Machine-learning estimates for materials that may not exist (not simulated directly):

When a β-Co (110) contact on monoclinic BiSe2 (100) is calculated with ML-r2SCAN+rVV10 with HSE06 band edges (remark: this method failed a lab check), the Schottky barrier height for electrons is 0.5 eV.
We ran ML-r2SCAN+rVV10 with HSE06 band edges on a tetragonal CuAu (101) contact on half-Heusler LiAlGe (110) (remark: this method failed a lab check) and found that its Schottky barrier height for electrons is 0.2 eV.